Estimates for ideal, clean interfaces

With ML-r²SCAN+rVV10, we obtain for Pm-3m Ti3AlN(110) on P63/mmc CuScO2(11-22) (remark: this method failed a lab check: work of separation) a work per unit area to separate the interface into two free surfaces of 3.57 J/m^2.

With ML-r²SCAN+rVV10, we obtain for an Ir(111) (Fm$\bar{3}$m)/Rb$_{2}$O(100) (Fm$\bar{3}$m) junction (remark: this method failed a lab check: work of separation) a work per unit area to separate the interface into two free surfaces of 0.79 J/m^2.